Approximate values from a learned model for materials that may not exist:

We ran ML-r²SCAN+rVV10 on rhombohedral Sr2NI(0001) on a cubic Cs2PtCl6(111) substrate (remark: this method failed a lab check) and found that its interface separation energy is 0.17 J m-2. We ran an ML model of a dielectric-dependent hybrid + spin-orbit coupling on a CaHfO3/PbSnO3 heterostructure, coherently strained to (001)-oriented YScO3 (remark: this method failed a lab check) and found that its electron barrier from CaHfO3 into PbSnO3 is -2.68 eV.